{"formula": "Y₄InSbS₂", "sg": "P2/m, No. 10", "xc": "ML-r2SCAN+rVV10", "width of hyperbolic range [eV]": 0.000}
{"formula": "K2Na10MgI14", "sg": "P1", "case": "at 300 K", "xc": "ML-r2SCAN+rVV10", "frequency below which heat is carried (50%) [cm-1]": 19.1}